Crystal  Symmetry  Functional  Highest magnetic moment on any atom [μB]
Cu2PMn2O6  C2/m  ML-r2SCAN+U  4.1